Task: estimate the ML-HSE06 + spin-orbit coupling result for the AlP0.125Sb0.875/CdS0.625Se0.375 heterojunction, (001) orientation, at the in-plane lattice constant of InP (remark: this method failed a lab check).
Answer: hole barrier from AlP0.125Sb0.875 into CdS0.625Se0.375 1.5 eV

Q: What does ML-DFT-r2SCAN give for the (101) surface plane of Mg4PS2I in I-42m?
A: The ionization energy is 5.4 eV.

Q: What does ML-r2SCAN+rVV10 give for the (001) surface plane of RbCa16Sn2As10Br7 in P2/c?
A: The surface energy is 0.3 J/m2.

Q: What does ML-DFT-r2SCAN give for a-W0.69Ta0.31 (remark: a learned potential made the glass; the modulus is about 15% above a fully relaxed glass's)?
A: The modulus of elasticity is 202 GPa.